Output of a DFT surrogate:

NaC2O2(SbO4) (C2/c)
functional: ML-r²SCAN
mean electron effective mass: 3.0 electron masses

SiO₂/HfO₂ (amorphous, dipole layer: Nb oxide, cation dose: 10.9×10¹⁴/cm²)
functional: ML-r²SCAN
remark: a learned potential made the glass; this method failed a lab check; the HfO2 is largely crystalline
threshold shift: -0.238 V

rock salt HoN(3 1 1)
functional: ML-r²SCAN
surface energy: 1.91 J/m²

non-crystalline 74.2TiO₂-13.2Ta₂O₅-12.6Sc₂O₃ (mol%)
functional: ML-r2SCAN+rVV10
remark: a learned potential made the glass
formation energy: -3.34 eV/atom